ML estimates for real and hypothetical materials (not first-principles results)

With ML-DFT-r2SCAN, we obtain for ScNiZn [Pnma] a reflectance at a wavelength of 450 nm of 56 %.
With ML-DFT-r2SCAN, we obtain for Zr3Pt3ZnIn2 [I-4m2] a reflectance at a wavelength of 450 nm of 51 %.
Calculations on SrAg5 [F-43m] with ML-DFT-r2SCAN yield a reflectance at a wavelength of 450 nm of 64 %.
Calculations on Hf4C3Zn [R-3m] with ML-DFT-r2SCAN yield a reflectance at a wavelength of 450 nm of 42 %.
With ML-DFT-r2SCAN, we obtain for SrMg6Al2 [P4/mmm] a reflectance at a wavelength of 450 nm of 77 %.
With ML-DFT-r2SCAN, we obtain for Mg4IrAg [C2/m] a reflectance at a wavelength of 450 nm of 58 %.
Calculations on RuCo4Ir [P4/mmm] with ML-DFT-r2SCAN yield a reflectance at a wavelength of 450 nm of 63 %.
Calculations on Hf2FeGe2 [C2/m] with ML-DFT-r2SCAN yield a reflectance at a wavelength of 450 nm of 46 %.
With ML-DFT-r2SCAN, we obtain for Mg10Sc10O19 [P23] a reflectance at a wavelength of 450 nm of 17 %.
With ML-DFT-r2SCAN, we obtain for CuPtSbO6 [P-6] a reflectance at a wavelength of 450 nm of 19 %.
Calculations on Ce4Al3Cu2Ni8Pt2 [R-3] with ML-DFT-r2SCAN yield a reflectance at a wavelength of 450 nm of 55 %.
With ML-DFT-r2SCAN, we obtain for Ba3Ca3La6Ti6S14 [I-42m] a reflectance at a wavelength of 450 nm of 25 %.